Surrogate-model predictions

beta-gallium sesquioxide, K_Ga–Ca_Ga center by estimated HSE06 => E_b (E_F at the CBM, energy released on pairing) -0.58 eV
gallium(III) antimonide, Li_i–Si_Sb center by surrogate HSE06 => E_b (E_F at midgap, energy released on pairing) 0.26 eV
A-lanthanum sesquioxide, Y_La–Be_La center by ML-estimated HSE06 => E_b (neutral pair from neutral constituents, energy released on pairing) 0.1 eV
indium monophosphide, Mn_i–N_P center by surrogate HSE06 => E_b (N_P^0 + Mn_i^+ → (N_P-Mn_i)^+, energy released on pairing) 0.38 eV
gallium mononitride, Be_i–Ti_Ga center by ML-estimated HSE06 => E_b (Ti_Ga^+ + Be_i^2+ → (Ti_Ga-Be_i)^3+, energy released on pairing) -0.85 eV
rutile (titanium(IV) oxide), P_Ti–Ba_Ti center by surrogate HSE06 => E_b (E_F at midgap, energy released on pairing) 0.65 eV
elemental silicon, C_i–Pd_Si center by ML-estimated HSE06 => E_b (E_F at midgap, energy released on pairing) 1.6 eV
monoclinic hafnium(IV) oxide [P2_1/c, No. 14], Li_i–W_Hf center by ML-HSE06 => E_b (E_F at midgap, energy released on pairing) -0.05 eV
4H-carborundum [P6_3mc, No. 186], K_i–Sc_Si center by ML-estimated HSE06 => E_b (E_F at the VBM, energy released on pairing) 0.49 eV
hafnium zirconate [Pc, No. 7], Sb_Zr–C_Hf center, long-range-ordered alloy by ML-estimated HSE06 => E_b (C_Hf^2- + Sb_Zr^- → (C_Hf-Sb_Zr)^3-, energy released on pairing) 0.83 eV
aluminium arsenide, H_i–Ge_Al center by estimated HSE06 => E_b (Ge_Al^+ + H_i^- → (Ge_Al-H_i)^0, energy released on pairing) 0.68 eV
sapphire (aluminum(III) oxide), Li_Al–C_O center by ML-estimated HSE06 => E_b (C_O^2- + Li_Al^2- → (C_O-Li_Al)^4-, energy released on pairing) -1.49 eV
rhombohedral LaAlO3 [R-3c], Sn on La's site next to Ti on Al's site by ML-estimated HSE06 => E_b (Sn_La^- + Ti_Al^0 → (Sn_La-Ti_Al)^-, energy released on pairing) 0.23 eV
BN [F-43m], Nb on B's site next to interstitial B by surrogate HSE06 => E_b (Nb_B^0 + B_i^0 → (Nb_B-B_i)^0, energy released on pairing) 3.11 eV
hafnon (hafnium(IV) silicate), Si_i–Nb_Si center by surrogate HSE06 => E_b (Nb_Si^+ + Si_i^4+ → (Nb_Si-Si_i)^5+, energy released on pairing) -0.93 eV
α-quartz germanium(IV) oxide, O_i–K_Ge center by ML-estimated HSE06 => E_b (K_Ge^+ + O_i^0 → (K_Ge-O_i)^+, energy released on pairing) 2.93 eV
germanium, Mn_i–H_i center by surrogate HSE06 => E_b (H_i^- + Mn_i^+ → (H_i-Mn_i)^0, energy released on pairing) 1.63 eV
quartz (silicon(IV) oxide) [P3_221, No. 154], Cr_i–Sn_Si center by ML-HSE06 => E_b (Sn_Si^- + Cr_i^0 → (Sn_Si-Cr_i)^-, energy released on pairing) 1.11 eV
romarchite (tin(II) oxide), v_O–Ge_Sn center by ML-HSE06 => E_b (Ge_Sn^0 + v_O^0 → (Ge_Sn-v_O)^0, energy released on pairing) 0.13 eV
molybdenite (moly disulfide) [P6_3/mmc, No. 194], Si_S–N_S center by ML-HSE06 => E_b (N_S^- + Si_S^0 → (N_S-Si_S)^-, energy released on pairing) 0.75 eV
rutile tin(IV) oxide [P4_2/mnm, No. 136], Be_i–Si_Sn center by estimated HSE06 => E_b (Si_Sn^0 + Be_i^2+ → (Si_Sn-Be_i)^2+, energy released on pairing) 0.7 eV
zirconium(IV) silicate [I4_1/amd, No. 141], S_O–Be_Si center by ML-predicted HSE06 => E_b (Be_Si^0 + S_O^2+ → (Be_Si-S_O)^2+, energy released on pairing) 4.51 eV
ZnTe [F-43m], C on Zn's site next to Ga on Zn's site by surrogate HSE06 => E_b (neutral pair from neutral constituents, energy released on pairing) 0.86 eV
zinc-blende SiGe [F-43m], N on Si's site next to interstitial Ge, an ordered alloy by ML-estimated HSE06 => E_b (N_Si^0 + Ge_i^+ → (N_Si-Ge_i)^+, energy released on pairing) 2.22 eV